Estimated by a model fitted to DFT

chalcopyrite CaGeN<sub>2</sub> (001)/orthorhombic Sb<sub>2</sub>Se<sub>3</sub> (100) interface by estimated r²SCAN+rVV10 -> interface separation energy 0.92 J m⁻²
Fm-3m NaCl(100) on Pnma PbCl2(100) by estimated r²SCAN+rVV10 -> interface separation energy 0.19 J m⁻²
rhombohedral Sr<sub>2</sub>NI (0001)/cubic Li<sub>2</sub>S (110) interface by estimated r²SCAN+rVV10 -> interface separation energy 0.2 J m⁻²
hexagonal TaB<sub>2</sub> (10-12)/orthorhombic V<sub>3</sub>B<sub>4</sub> (001) interface by estimated r²SCAN+rVV10 -> interface separation energy 5.79 J m⁻²
cubic Nb<sub>3</sub>Sn (100)/tetragonal Th<sub>2</sub>N<sub>2</sub>Te (101) interface by estimated r²SCAN+rVV10 (remark: this method failed a lab check: work of separation) -> interface separation energy 1.59 J m⁻²
hexagonal Tb (10-10)/hexagonal SrIn<sub>2</sub>P<sub>2</sub> (0001) interface by estimated r²SCAN+rVV10 (remark: this method failed a lab check: work of separation) -> interface separation energy 2.22 J m⁻²
Pna21 MgSiN2(100) on C2/c BiVO4(11-1) by estimated r²SCAN+rVV10 -> interface separation energy 1.87 J m⁻²
hexagonal Ti (0001)/cubic LaPd<sub>3</sub> (100) interface by estimated r²SCAN+rVV10 -> interface separation energy 4.63 J m⁻²
cubic InP (110)/rhombohedral CsGeI<sub>3</sub> (11-20) interface by estimated r²SCAN+rVV10 -> interface separation energy 0.33 J m⁻²
cubic HfB<sub>12</sub> (110)/rhombohedral Ga<sub>2</sub>O<sub>3</sub> (01-12) interface by estimated r²SCAN+rVV10 (remark: this method failed a lab check: work of separation) -> interface separation energy 3.09 J m⁻²
interface between Sr (001) and LiNbO<sub>3</sub> (11−20) by estimated r²SCAN+rVV10 (remark: this method failed a lab check: a work of adhesion's change between two substrates) -> work of interfacial separation per unit area 1.48 J m⁻²
Pmmn RuB2(110) on R-3m RbTbSe2(0001) by estimated r²SCAN+rVV10 (remark: this method failed a lab check: work of separation) -> interface separation energy 0.54 J m⁻²
hexagonal AlB<sub>2</sub> (10-11)/cubic VH<sub>2</sub> (111) interface by estimated r²SCAN+rVV10 -> interface separation energy 2.3 J m⁻²
hexagonal MgB<sub>2</sub> (10-11)/orthorhombic NiSi (001) interface by estimated r²SCAN+rVV10 -> interface separation energy 2.65 J m⁻²
cubic ZrC (100)/orthorhombic SrGa<sub>2</sub>Te<sub>4</sub> (110) interface by estimated r²SCAN+rVV10 (remark: this method failed a lab check: work of separation) -> interface separation energy 0.68 J m⁻²
β′-NbRu (111)/bcc Li (110) interface by estimated r²SCAN+rVV10 -> interface separation energy 2.75 J m⁻²